LiCaAsO4 (space group P31c, #159), (10-13) surface
functional: ML-r²SCAN
E_surf: 0.86 J/m2

LiZn(SO4)Cl (space group Pnma, #62), (011) surface, from the bulk band edges
functional: ML-r²SCAN
E_vac − E_VBM: 8.08 eV